Approximate values from a learned model for possibly hypothetical materials:

ML-r2SCAN run on Nd7ThMn8N24 (Pm), neutral N-site vacancy (V_N), N-rich limit finished: formation energy E_f = -0.30 eV
ML-r2SCAN+U run on Ca4V3O7(10-17) slab (R-3), from the bulk band edges finished: ionization potential = 2.37 eV